These calculated values have been blurred a little, so none is exact.

If you need the Schottky barrier to the conduction band for the AlP(001)/HfRu interface (remark: this method failed its lab check), approximate r2SCAN with HSE06 band edges gives about 0.75 eV.
In the approximate r2SCAN with HSE06 band edges description of the AlP(001)/HfOs interface (remark: this method failed its lab check), the Schottky barrier to the conduction band is 0.7 eV.
System: the c-BN(110)/PdSn interface (remark: this method failed its lab check); functional: approximate r2SCAN with HSE06 band edges; Schottky barrier to the conduction band: 2.83 eV.
For the Rh(110)/ML MoSSe (Se side down) contact (remark: this method failed a lab check: a barrier's change between two contacts, against spectra), the Schottky barrier to the conduction band expected from approximate r2SCAN+rVV10 with HSE06 band edges is 1.21 eV.
Question: For the 4H-SiC(0001)/TiS interface (remark: this method failed its lab check), what is the Schottky barrier to the conduction band in approximate r2SCAN with HSE06 band edges? Answer: about 0.1 eV.
System: P4/mmm FePt(100) on Pm-3m Sr3BiN(110) (remark: this method failed a lab check: a barrier's change between two metals on one substrate); functional: approximate r2SCAN+rVV10 with HSE06 band edges; Schottky barrier to the conduction band: 0.30 eV.
The predicted electron tunneling barrier for the a-Al<sub>2</sub>O<sub>3</sub>/SiGe insulator-semiconductor interface (remark: a learned potential made the glass; this method failed its lab check), using approximate r2SCAN with hybrid band edges, is 2.6 eV.
Next is ScGa2 on AlN(0001) (remark: this method failed its lab check), where approximate r2SCAN with HSE06 band edges puts the Schottky barrier to the conduction band at 2.5 eV.
